{"formula": "Al1 Cu2 In1 Te4", "sg": "I-42m", "case": "magnesium atom occupying a copper lattice site", "xc": "ML-r²SCAN+rVV10 with HSE06 band edges", "remark": "further charges may be stable", "trap level E_t − E_v (+1/0) [eV]": 1.16}
{"formula": "Ca1 Se2 Sr1", "sg": "P4/nmm", "case": "terbium atom occupying a calcium lattice site", "xc": "ML-hybrid DFT (HSE06)", "remark": "further charges may be stable; 4f levels left out", "trap level E_t − E_v (+1/0) [eV]": 2.99}
{"formula": "Cl8 Na6 Zn1", "sg": "Fm-3m", "case": "chlorine self-interstitial", "xc": "ML-r²SCAN with HSE06 band edges", "remark": "further charges may be stable", "trap level E_t − E_v (+1/0) [eV]": 1.88}
{"formula": "Al1 In1 N2", "sg": "Pna21", "case": "silicon atom occupying an aluminum lattice site", "xc": "ML-r²SCAN with HSE06 band edges", "remark": "further charges may be stable", "trap level E_t − E_v (+1/0) [eV]": 2.72}
{"formula": "Ag1 Ba2 Sb1", "sg": "Fm-3m", "case": "tellurium atom occupying an antimony lattice site", "xc": "ML-r²SCAN+rVV10 with HSE06 band edges", "remark": "further charges may be stable", "trap level E_t − E_v (+1/0) [eV]": 0.41}
{"formula": "Ba1 F11 Y3", "sg": "Pmma", "case": "vacant fluorine site", "xc": "ML-r²SCAN with HSE06 band edges", "remark": "further charges may be stable", "trap level E_t − E_v (+1/0) [eV]": 7.56}
{"formula": "NaH3SiO4", "sg": "I41/a", "case": "interstitial O", "xc": "ML-r²SCAN with HSE06 band edges", "remark": "further charges may be stable", "trap level E_t − E_v (+1/0) [eV]": 1.56}
{"formula": "Ba1 Cu5 La4 O12", "sg": "P4/m", "case": "chromium atom occupying a copper lattice site", "xc": "ML-r²SCAN with HSE06 band edges", "remark": "further charges may be stable", "trap level E_t − E_v (+1/0) [eV]": 1.92}
{"formula": "Al2 As3 Ga1", "sg": "Cc", "case": "chromium atom occupying a gallium lattice site", "xc": "ML-r²SCAN with HSE06 band edges", "remark": "further charges may be stable", "trap level E_t − E_v (+1/0) [eV]": 0.41}
{"formula": "Bi1 P2 Rb1 S6", "sg": "P21", "case": "antisite sulfur on the rubidium sublattice", "xc": "ML-r²SCAN+rVV10 with HSE06 band edges", "remark": "further charges may be stable", "trap level E_t − E_v (+1/0) [eV]": 1.02}
{"formula": "barium manganite (BaMnO3)", "sg": "P63/mmc", "case": "vacant oxygen site", "xc": "ML-r²SCAN with HSE06 band edges", "remark": "further charges may be stable", "trap level E_t − E_v (+1/0) [eV]": 2.56}
{"formula": "Dy1 Hf2 Ho1 O7", "sg": "Amm2", "case": "oxygen self-interstitial", "xc": "ML-hybrid DFT (HSE06)", "remark": "further charges may be stable; 4f levels left out", "trap level E_t − E_v (+1/0) [eV]": 0.65}